Cs₂YV₅O₁₅ (P4/mbm); ML-r²SCAN shifted to the HSE06 gap; estimated absorption onset relative to the band gap 0.110 eV
KTbSCl2F6 (Cc); ML-r²SCAN shifted to the HSE06 gap (remark: 4f levels left out); estimated absorption onset relative to the band gap 0.022 eV
TlAlP₂S₈ (P2); ML-r²SCAN+rVV10 shifted to the HSE06 gap; estimated absorption onset relative to the band gap 0.231 eV
CsSiHSe₃ (C2/m); ML-r²SCAN+rVV10 shifted to the HSE06 gap; estimated absorption onset relative to the band gap 0.457 eV
Na4ScNbO6 (C2); ML-r²SCAN shifted to the HSE06 gap; estimated absorption onset relative to the band gap 0.125 eV
CaPdSeO₆ (P312); ML-r²SCAN shifted to the HSE06 gap; estimated absorption onset relative to the band gap 0.140 eV
Pr₃Mn₃NbS₃O₇ (I-4m2); ML-r²SCAN shifted to the HSE06 gap (remark: 4f levels left out); estimated absorption onset relative to the band gap 0.337 eV
NaNb₂PS₁₀ (Pca2₁); ML-r²SCAN+rVV10 shifted to the HSE06 gap; estimated absorption onset relative to the band gap 0.087 eV
B₂₈H₄₆Li₂N₄ (P-1); ML-r²SCAN+rVV10 shifted to the HSE06 gap; estimated absorption onset relative to the band gap 0.084 eV
ScGa₅(BO₃)₆ (P-3); ML-r²SCAN shifted to the HSE06 gap; estimated absorption onset relative to the band gap 0.104 eV
SrCa3Mn2O8 (P4mm); ML-r²SCAN+U shifted to the HSE06 gap; estimated absorption onset relative to the band gap 0.367 eV
Ca₂ZrRuO₆ (I4/mmm); ML-r²SCAN+U shifted to the HSE06 gap; estimated absorption onset relative to the band gap 0.737 eV
Na₂ReCl₅F (I4mm); ML-r²SCAN+rVV10 shifted to the HSE06 gap; estimated absorption onset relative to the band gap 0.394 eV
Be₂Ag₄Bi₆S₁₃ (Pmc2₁); ML-r²SCAN shifted to the HSE06 gap; estimated absorption onset relative to the band gap 0.288 eV
Rb₅ThI₈Br (Pm); ML-r²SCAN+rVV10 shifted to the HSE06 gap; estimated absorption onset relative to the band gap 0.182 eV
Bi₃AsS₃ (P2₁/m); ML-r²SCAN+rVV10 shifted to the HSE06 gap; estimated absorption onset relative to the band gap 0.097 eV
CrTiBr₆ (P-31c); ML-r²SCAN+U+rVV10 shifted to the HSE06 gap; estimated absorption onset relative to the band gap 0.075 eV
Sr₃PrAl₂O₈ (P-1); ML-r²SCAN shifted to the HSE06 gap (remark: 4f levels left out); estimated absorption onset relative to the band gap 0.098 eV
C₂H₈B₂F₆CsNO (Cmcm); ML-r²SCAN+rVV10 shifted to the HSE06 gap; estimated absorption onset relative to the band gap 0.375 eV
Fr₂RbTlBr₆ (Fm-3m); ML-r²SCAN+rVV10 shifted to the HSE06 gap; estimated absorption onset relative to the band gap 0.264 eV
C₂₄H₁₆MgMn₂N₄S₆Sb₂ (P-1); ML-r²SCAN+rVV10 shifted to the HSE06 gap; estimated absorption onset relative to the band gap 0.088 eV
BaSnF₄ (P2₁/c); ML-r²SCAN shifted to the HSE06 gap + spin-orbit coupling; estimated absorption onset relative to the band gap 0.107 eV
Zn₇H₄Se₃ (C2/c); ML-r²SCAN+rVV10 shifted to the HSE06 gap; estimated absorption onset relative to the band gap 0.408 eV
NaBiTe2 (R-3m); ML-r²SCAN shifted to the HSE06 gap + spin-orbit coupling; estimated absorption onset relative to the band gap 0.142 eV
MgGaSe₃ (Pnma); ML-r²SCAN+U shifted to the HSE06 gap; estimated absorption onset relative to the band gap 0.215 eV
La₂MnO₄ (Cmce); ML-r²SCAN shifted to the HSE06 gap; estimated absorption onset relative to the band gap 0.658 eV
CuInZrSe₂Te (Cmcm); ML-r²SCAN shifted to the HSE06 gap; estimated absorption onset relative to the band gap 0.169 eV
NaAg₂RhF₆ (R-3); ML-r²SCAN shifted to the HSE06 gap; estimated absorption onset relative to the band gap 0.363 eV
MnAl₂Cl₂Br₆ (C2/m); ML-r²SCAN+U+rVV10 shifted to the HSE06 gap; estimated absorption onset relative to the band gap 0.281 eV
CeGdCu2O2S2 (P4mm); ML-r²SCAN shifted to the HSE06 gap; estimated absorption onset relative to the band gap 0.183 eV
UCaO5 (Pbcm); ML-r²SCAN+U shifted to the HSE06 gap; estimated absorption onset relative to the band gap 0.203 eV
Mn₅Fe₂S₈ (P2); ML-r²SCAN+rVV10 shifted to the HSE06 gap; estimated absorption onset relative to the band gap 0.199 eV